{"compound": "Sr6In4Ga11Ge15", "space_group": "R-3, #148", "method": "ML-DFT-r2SCAN", "reflectance dip wavelength [nm]": 569}
{"compound": "MgScAc2N4", "space_group": "P-6m2, #187", "method": "ML-DFT-r2SCAN", "reflectance dip wavelength [nm]": 585}
{"compound": "Ba2Sr2Sc2AlIr", "space_group": "P63mc, #186", "method": "ML-DFT-r2SCAN", "reflectance dip wavelength [nm]": 452}
{"compound": "MnLa2S3", "space_group": "Immm", "method": "ML-r2SCAN+rVV10", "reflectance dip wavelength [nm]": 529}
{"compound": "Ba6Bi2NS", "space_group": "Fm-3m, #225", "method": "ML-r2SCAN+rVV10", "reflectance dip wavelength [nm]": 591}
{"compound": "AcIn6Bi4", "space_group": "P-6m2, #187", "method": "ML-r2SCAN+rVV10", "reflectance dip wavelength [nm]": 557}
{"compound": "Ca3NiIn3Sn2", "space_group": "P-62m, #189", "method": "ML-DFT-r2SCAN", "reflectance dip wavelength [nm]": 464}
{"compound": "Ca6La3Cu2Rh4", "space_group": "Immm", "method": "ML-DFT-r2SCAN", "reflectance dip wavelength [nm]": 486}
{"compound": "SnMgSi", "space_group": "P-62m, #189", "method": "ML-DFT-r2SCAN", "reflectance dip wavelength [nm]": 528}
{"compound": "CuPdAl2", "space_group": "P4/mmm", "method": "ML-DFT-r2SCAN", "reflectance dip wavelength [nm]": 662}
{"compound": "Hf2RhOZn4", "space_group": "Amm2, #38", "method": "ML-DFT-r2SCAN", "reflectance dip wavelength [nm]": 520}
{"compound": "SrRu2", "space_group": "Fd-3m", "method": "ML-DFT-r2SCAN", "reflectance dip wavelength [nm]": 451}